Predictions of a model fitted to DFT for known or invented materials (not calculations).

We ran ML-r2SCAN meta-GGA on AlScAg₂S₄ (I4̄) and found that its r2SCAN high-frequency relative permittivity is 5.68.
When La2MnAl4Ni3N2 (P-3m1) is calculated with ML-r2SCAN meta-GGA, the plasma energy ħω_p is 2.63 eV.